Estimates, from a fitted model

For each compound: ML-estimated fundamental band gap [eV]; ML-estimated Debye temperature [K]; ML-estimated volume per atom [Å³ per atom]; ML-estimated Young's modulus E [GPa]
SnCo0.1Ni0.9O3 | 2.7 500 11.0 211
Sc<sub>2</sub>CdTe<sub>4</sub> | 0.8 180 31 46.5
ZrP2S9 | 2.3 230 25 28.5
Cu2ZnGe0.49Si0.51Se4 | 1.6 270 21 75
MoSmK<sub>5</sub>Br<sub>6</sub>Cl<sub>6</sub> | 2.2 160 31 19.6
SnZr<sub>0.24</sub>Ti<sub>0.76</sub>Se<sub>3</sub> | 0.69 200 24 46.2
LiGaGe2Se5.8S0.2 | 2.5 220 25 41.4
In<sub>2</sub>Ag<sub>2</sub>SiS<sub>6</sub> | 2.4 220 22 46.5
LiMn<sub>0.97</sub>Co<sub>0.03</sub>As | 0.9 320 18.1 75
RbBa<sub>2</sub>As<sub>0.1</sub>P<sub>4.9</sub>O<sub>15</sub> | 7.3 350 14.9 59
CrMn<sub>6</sub>As<sub>6</sub>O<sub>24</sub> | 2.8 430 12.7 98
SbSnAuS<sub>4</sub> (Pnnm) | 1.5 190 23 39.6
Zn<sub>5.78</sub>GaSn<sub>0.22</sub>O<sub>8</sub> | 3.1 440 11.7 132
KCu<sub>0.94</sub>Cd<sub>0.06</sub>Cl<sub>3</sub> | 2.2 190 24 22.2
AgB0.96Cl0.04F6 | 2.3 210 13.2 21.7
PbMn<sub>3</sub>Cl<sub>8</sub> | 4.3 190 24 28.8
Zn0.7S0.17Ga0.3P0.83 | 1.7 370 19.2 115
trigonal ordered Cs₁.₅Rb₀.₅MoO₄ (P3̄m1) | 4.7 190 22 27.9
Cs<sub>2</sub>SnI<sub>5.6</sub>Br<sub>0.4</sub> | 1.3 100 44 13.4
K2ReH8.91Co0.09 | 5.2 260 12.2 22.4
MoBi<sub>2</sub>MgO<sub>6</sub> | 1.4 350 12.9 132
GaCoI4 | 2.3 130 35 21.9
CdK<sub>2</sub>S<sub>2</sub>O<sub>6</sub> | 5.3 300 15.6 47.3
Sr<sub>3</sub>Rb<sub>2</sub>C<sub>3</sub>O<sub>9</sub>F<sub>2</sub> | 6.4 350 15.4 62